Calculated results with some random noise added

Interstitial H next to interstitial H in anatase TiO2 (space group I41/amd) was studied in approximate HSE, where its binding energy E_b for E_F = E_v + E_g/2 (positive means attraction) equals -0.11 eV. Within approximate HSE, the antimony-silicon pair (Sb_Si–Si_i) in silicon is found to have a binding energy E_b for Sb_Si (q = +1) + Si_i (q = +2) ⇌ (Sb_Si-Si_i) (q = +3) (positive means attraction) of -0.51 eV. Ga on Al's site next to Zn on Al's site in alpha-Al2O3 (space group R-3c) was studied in approximate HSE, where its binding energy E_b for Ga_Al (q = 0) + Zn_Al (q = 0) ⇌ (Ga_Al-Zn_Al) (q = 0) (positive means attraction) equals -0.26 eV. The boron-magnesium pair (B_C–Mg_Si) in 4H-silicon carbide was studied in approximate HSE (remark: B_C–Mg_Si can rearrange into a lower defect), where its binding energy E_b for B_C (q = -1) + Mg_Si (q = -1) ⇌ (B_C-Mg_Si) (q = -2) (positive means attraction) equals -0.24 eV. The boron-carbon pair (B_Si–C_Si) in beta-silicon nitride (space group P63/m, no. 176) was studied in approximate HSE, where its binding energy E_b for B_Si (q = -1) + C_Si (q = 0) ⇌ (B_Si-C_Si) (q = -1) (positive means attraction) equals -0.31 eV. The fluorine-vacancy pair (F_O–v_Be) in alpha-beryllia was studied in approximate HSE, where its binding energy E_b for F_O (q = +1) + v_Be (q = +1) ⇌ (F_O-v_Be) (q = +2) (positive means attraction) equals 0.62 eV. Within approximate HSE, the calcium-magnesium pair (Ca_Zr–Mg_Zr) in monoclinic zirconium oxide (space group P21/c, no. 14) (remark: the host may rearrange around Ca_Zr–Mg_Zr(0); the host may rearrange around Ca_Zr(0)) is found to have a binding energy E_b for neutral pair from neutral constituents (positive means attraction) of 0.59 eV. The lanthanum-silicon pair (La_Hf–Si_Hf) in hafnium dioxide (space group Pca21, no. 29) was studied in approximate HSE, where its binding energy E_b for La_Hf (q = -1) + Si_Hf (q = +1) ⇌ (La_Hf-Si_Hf) (q = 0) (positive means attraction) equals 0.82 eV. The chlorine-lithium pair (Cl_O–Li_Zn) in zinc(II) oxide was studied in approximate HSE (remark: a level of Li_Zn(0) may be missing; Li_Zn probably holds its hole too weakly here), where its binding energy E_b for neutral pair from neutral constituents (positive means attraction) equals 3.65 eV. Within approximate HSE, the nitrogen-titanium pair (N_O–Ti_Hf) in hafnium orthosilicate (space group I41/amd, no. 141) is found to have a binding energy E_b for N_O (q = -1) + Ti_Hf (q = 0) ⇌ (N_O-Ti_Hf) (q = -1) (positive means attraction) of 0.51 eV. Mg on Cu's site next to Zn on Cu's site in Cu2O (space group Pn-3m) was studied in approximate HSE, where its binding energy E_b for Mg_Cu (q = +1) + Zn_Cu (q = +1) ⇌ (Mg_Cu-Zn_Cu) (q = +2) (positive means attraction) equals -0.82 eV. The hafnium-zinc pair (Hf_In–Zn_Ga) in IGZO (space group P2/m, no. 10) (compositionally ordered alloy) was studied in approximate HSE, where its binding energy E_b for Hf_In (q = +1) + Zn_Ga (q = 0) ⇌ (Hf_In-Zn_Ga) (q = +1) (positive means attraction) equals 0.42 eV. The chlorine-lithium pair (Cl_O–Li_Ga) in monoclinic gallia was studied in approximate HSE, where its binding energy E_b for Cl_O (q = +1) + Li_Ga (q = -1) ⇌ (Cl_O-Li_Ga) (q = 0) (positive means attraction) equals 1.52 eV. The fluorine-hydrogen pair (F_i–H_i) in gallium(III) nitride was studied in approximate HSE (remark: F_i–H_i can rearrange into a lower defect; F_i can rearrange into a lower defect), where its binding energy E_b for F_i (q = 0) + H_i (q = +1) ⇌ (F_i-H_i) (q = +1) (positive means attraction) equals 0.81 eV. The sulfur-titanium pair (S_N–Ti_Al) in aluminum nitride was studied in approximate HSE, where its binding energy E_b for n-type limit, E_F = E_c (positive means attraction) equals 1.32 eV. The zinc-vacancy pair (Zn_Ga–v_Ga) in gallium antimonide was studied in approximate HSE, where its binding energy E_b for Zn_Ga (q = -1) + v_Ga (q = -1) ⇌ (Zn_Ga-v_Ga) (q = -2) (positive means attraction) equals -0.32 eV. Within approximate HSE, Si on Ga's site next to interstitial H in zinc-blende GaAs (space group F-43m) is found to have a binding energy E_b for E_F = E_v + E_g/2 (positive means attraction) of 0.85 eV. Within approximate HSE, the gallium-gallium pair (Ga_Si–Ga_Si) in zinc-blende SiGe (compositionally ordered alloy) is found to have a binding energy E_b for Ga_Si (q = -1) + Ga_Si (q = -1) + h⁺ ⇌ (Ga_Si-Ga_Si) (q = -1) (positive means attraction) of -0.15 eV. Within approximate HSE, the vacancy-hydrogen pair (v_O–H_i) in hexagonal lanthanum(III) oxide is found to have a binding energy E_b for v_O (q = +2) + H_i (q = +1) ⇌ (v_O-H_i) (q = +3) (positive means attraction) of -0.3 eV. Within approximate HSE, the beryllium-hydrogen pair (Be_B–H_i) in boron nitride (space group F-43m, no. 216) is found to have a binding energy E_b for p-type limit, E_F = E_v (positive means attraction) of 1.74 eV. The fluorine-silicon pair (F_O–Si_Y) in bixbyite yttrium(III) oxide was studied in approximate HSE, where its binding energy E_b for F_O (q = +1) + Si_Y (q = +2) ⇌ (F_O-Si_Y) (q = +3) (positive means attraction) equals 0.33 eV. Within approximate HSE, the fluorine-magnesium pair (F_O–Mg_Hf) in HZO (space group Pc, no. 7) (compositionally ordered alloy) is found to have a binding energy E_b for F_O (q = +1) + Mg_Hf (q = -2) ⇌ (F_O-Mg_Hf) (q = -1) (positive means attraction) of 0.78 eV. Within approximate HSE, the rhenium-vacancy pair (Re_W–v_W) in 2H-tungsten diselenide (space group P63/mmc, no. 194) (remark: the donor level of Re_W is probably too deep) is found to have a binding energy E_b for Re_W (q = +1) + v_W (q = -1) ⇌ (Re_W-v_W) (q = 0) (positive means attraction) of 0.76 eV. Within approximate HSE, the germanium-tungsten pair (Ge_In–W_In) in c-indium sesquioxide is found to have a binding energy E_b for n-type limit, E_F = E_c (positive means attraction) of -0.38 eV. The chlorine-oxygen pair (Cl_S–O_S) in molybdenite (molybdenum(IV) sulfide) (space group P63/mmc, no. 194) was studied in approximate HSE, where its binding energy E_b for Cl_S (q = +1) + O_S (q = 0) ⇌ (Cl_S-O_S) (q = +1) (positive means attraction) equals 0.2 eV. Within approximate HSE, the sulfur-silicon pair (S_As–Si_Ga) in CuAu-I ordered InGaAs2 (space group P-4m2, no. 115) (compositionally ordered alloy) is found to have a binding energy E_b for n-type limit, E_F = E_c (positive means attraction) of -0.34 eV. Within approximate HSE, the beryllium-beryllium pair (Be_Al–Be_Al) in aluminum arsenide is found to have a binding energy E_b for Be_Al (q = -1) + Be_Al (q = -1) ⇌ (Be_Al-Be_Al) (q = -2) (positive means attraction) of -0.27 eV. Within approximate HSE, the aluminum-hydrogen pair (Al_Zn–H_i) in zinc-blende ZnS is found to have a binding energy E_b for Al_Zn (q = +1) + H_i (q = +1) ⇌ (Al_Zn-H_i) (q = +2) (positive means attraction) of -0.82 eV. The aluminum-oxygen pair (Al_C–O_C) in carbon (space group Fd-3m, no. 227) was studied in approximate HSE, where its binding energy E_b for Al_C (q = -1) + O_C (q = +1) ⇌ (Al_C-O_C) (q = 0) (positive means attraction) equals 4.46 eV.